Values estimated by a neural network for real and hypothetical materials (not first-principles results)

ML-r2SCAN meta-GGA run on amorphous As93Ti7 oxynitride with 23% N (remark: a learned potential made the glass) finished: form. energy = -1.51 eV/atom
ML-HSE06+D3 run on Cs2Rb3AuTe3 in C2/m, #12 finished: ΔEf = -1.04 eV/atom
ML-HSE06 hybrid DFT run on ScGa2N3 in I4/mmm, #139, (116)-oriented surface, from the bulk band edges finished: ionization potential = 4.90 eV
ML-r2SCAN meta-GGA run on a-SiO2/a-HfO2 heterostructure with a ternary oxide interlayer of 75 cation% Te and 25 cation% Nb (remark: a learned potential made the glass; this method failed a lab check; the HfO2 is largely crystalline) finished: threshold-voltage change (ΔVTH) = -0.803 V
ML-r2SCAN+rVV10 with HSE06 band edges run on GeO2(101) (P42/mnm) with an AgScO2(0001) (R-3m) overlayer finished: VBO (film relative to the substrate) = 3.03 eV
ML-r2SCAN+rVV10 run on (B2O3)0.282(CaO)0.359(SiO2)0.359 glass (remark: a learned potential made the glass) finished: E-modulus = 58 GPa
ML-r2SCAN+rVV10 run on Ag6Sb44Te27Se23 glass (at.%) (remark: a learned potential made the glass) finished: E-modulus = 23.2 GPa
ML-r2SCAN meta-GGA run on a-SiO2/a-HfO2 heterostructure with a ternary oxide interlayer of 75 cation% Na and 25 cation% Dy (remark: a learned potential made the glass; this method failed a lab check; the HfO2 is largely crystalline) finished: threshold-voltage change (ΔVTH) = -1.351 V